Output of a DFT surrogate for known or invented materials (not first-principles results):

Task: estimate the ML-r²SCAN with HSE06 band edges result for a Si vacancy in ordered Sn0.25Si0.75O2 [Immm, #71] (remark: further charges may be stable).
Answer: transition level above valence band (+1/0) 0.90 eV

Task: estimate the ML-r²SCAN on a learned potential's paths result for Zn vacancy (Vac_Zn) diffusion in V2ZnO6 [C222, #21] (ion charge: 2, path: the easiest).
Answer: migration barrier 0.97 eV

Q: What does ML-r²SCAN give for Ti3AlC2 on ZnSe(001)?
A: The interface energy is -1.32 J/m².

Task: estimate the ML-r²SCAN result for the (0 1 1) facet of Ga3As3PIr3 [Imm2, #44].
Answer: work function 4.82 eV

Q: What does ML-r²SCAN give for Ga2BaSe4 [Cccm, #66]?
A: The hole mass is 0.95 m_e.

Task: estimate the ML-r²SCAN result for TaTlF6 [Pa-3, #205].
Answer: hole mass 3.16 m_e

Task: estimate the ML-r²SCAN result for NbW deposited on HfO2 (remark: a learned potential made the glass; this method failed a lab check).
Answer: effective work function 3.77 eV

Q: What does ML-r²SCAN+rVV10 with HSE06 band edges give for a cubic perovskite KTaO3(110)/B1 LiF(100) junction?
A: The valence offset (film less substrate) is 2.03 eV.

Q: What does ML-r²SCAN+U+rVV10 give for NaO5S [Pm, #6]?
A: The mean electron effective mass is 18.2 m_e.

Q: What does ML-r²SCAN give for S68Si32 glass (remark: a learned potential made the glass)?
A: The static dielectric constant is 4.65.

Task: estimate the ML-HSE result for PbRbO2 [P-1, #2].
Answer: predicted band gap 2.77 eV

Q: What does ML-DD-r²SCANH with spin-orbit coupling give for Ag2Li4PoTe2 [C2, #5]?
A: The predicted band gap is 1.87 eV.

Q: What does ML-HSE give for hexagonal perovskite Ru2LaBa3O9?
A: The static dielectric constant is 28.0.

Q: What does ML-r²SCAN give for F as a dilute alloying solute in Ni?
A: The heat of solution from its element is 0.51 eV.

Task: estimate the ML model of a learned potential result for SiO2–SrO–Ta2O5 glass (68.4 mol% SiO2, 29.6 mol% SrO, 2 mol% Ta2O5).
Answer: density 3.20 g/cm³

Q: What does ML-r²SCAN give for Ag5AlF8 [R3m, #160] (remark: without LO-TO splitting)?
A: The highest zone-center phonon frequency is 610 cm-1.

Q: What does ML-r²SCAN give for GaTiNi2 [Fm-3m, #225]?
A: The shear modulus is 55 GPa.

Q: What does ML-r²SCAN+rVV10 give for ScBiSe3 [R3m, #160]?
A: The hole mass is 0.60 m_e.

Q: What does ML-r²SCAN give for a PdCu3/AlP(001) stack?
A: The interface energy is 0.72 J/m².

Q: What does ML-r²SCAN give for CaSr2Na6H4F8 [Pmma, #51]?
A: The formation energy is -2.52 eV/atom.

Task: estimate the ML-r²SCAN+rVV10 with HSE06 band edges result for a TiO2(101) (P4_2/mnm)/ilmenite-type CaSnO3(0001) junction, coincidence cell 2.
Answer: valence offset (film less substrate) -1.22 eV

Q: What does ML-r²SCAN+rVV10 give for Te38S26Si21Sb15 glass (remark: a learned potential made the glass)?
A: The formation energy is -0.25 eV/atom.

Q: What does ML-HSE give for Si substituting for N in ZnBa2N2 [I4/mmm, #139] (remark: further charges may be stable)?
A: The transition level above valence band (0/-1) is 0.96 eV.

Task: estimate the ML-r²SCAN result for Rh2GeO5 [Amm2, #38].
Answer: static dielectric constant 12.9